1. amorphous Al2O3-B2O3-WO3 (23.2 mol% B2O3 and 21.4 mol% WO3, balance Al2O3): ML-r²SCAN (remark: a learned potential made the glass) low-frequency dielectric constant 7.24
2. AlZn2AgS4(102) surface in I-4: ML-r²SCAN γ_surf 0.56 J/m²